Surrogate-model predictions

Ir2P(111)/Al5C3N(0001) junction
functional: estimated r2SCAN+rVV10
remark: this method failed a lab check: work of separation
work of interfacial separation: 1.69 J m⁻²